Output of a DFT surrogate for known or invented materials

In0.75Al0.25As/InAs0.125P0.875 on In0.625Al0.375As(001) | ML-HSE06+SOC (remark: this method failed a lab check) | electron barrier from In0.75Al0.25As into InAs0.125P0.875 0.07 eV
CdxMg1−xSe (x = 0.4375)/InxAl1−xAs (x = 0.875) heterojunction, strained to InP (001) | ML-HSE06+SOC (remark: this method failed a lab check) | electron barrier from Cd0.4375Mg0.5625Se into In0.875Al0.125As -0.51 eV
In0.625Ga0.375As0.5625P0.4375/ZnS1−xTex (x = 0.75) heterojunction, strained to InP (001) | ML-HSE06+SOC (remark: this method failed a lab check) | electron barrier from In0.625Ga0.375As0.5625P0.4375 into ZnS0.25Te0.75 0.86 eV
Si1−xGex (x = 0.1875)/Si1−xSnx (x = 0.09375) heterojunction, strained to Si0.75Ge0.25 (001) | ML-HSE06+SOC (remark: this method failed a lab check) | electron barrier from Si0.8125Ge0.1875 into Si0.90625Sn0.09375 -0.02 eV
ZnO/InxGa1−xN (x = 0.25) heterojunction, strained to GaN (0001) | ML-HSE06+SOC (remark: this method failed a lab check) | electron barrier from ZnO into In0.25Ga0.75N -0.32 eV
InxGa1−xAs (x = 0.375)/In0.25Al0.75As0.875Sb0.125 heterojunction, strained to InP (001) | ML-HSE06+SOC (remark: this method failed a lab check) | electron barrier from In0.375Ga0.625As into In0.25Al0.75As0.875Sb0.125 0.82 eV
In0.75Al0.25As/Al0.25Ga0.75As0.9375Sb0.0625 on InP(001) | ML-HSE06+SOC (remark: this method failed a lab check) | electron barrier from In0.75Al0.25As into Al0.25Ga0.75As0.9375Sb0.0625 0.23 eV
InAs/InxAl1−xAs (x = 0.0625) heterojunction, strained to InAs (110) | ML-HSE06+SOC (remark: this method failed a lab check) | electron barrier from InAs into In0.0625Al0.9375As 0.82 eV